Estimates, from a fitted model

For each compound: ML-estimated fundamental gap [eV]; ML-estimated formation enthalpy [eV per atom]; ML-estimated low-frequency dielectric constant
Cs2TeS3 (Pnma), 2.42 -0.89 8
GaSb<sub>0.9</sub>As<sub>0.1</sub>, 0.65 -0.23 16
Ni<sub>2.1</sub>Zn<sub>0.9</sub>TeO<sub>6</sub>, 2.81 -1.39 11
SnH8Br4O4, 3.81 -0.97 5.9
Ni<sub>0.0405</sub>Cu<sub>0.6345</sub>In<sub>0.62</sub>Ge<sub>0.365</sub>Se<sub>2</sub>, 1.32 -0.45 12
HoMgO₃, 5.63 -3.37 16
GaKSiH<sub>2</sub>S<sub>5</sub>, 3.92 -0.88 7.2
OsPb<sub>2</sub>Se<sub>4</sub>, 0.35 -0.32 42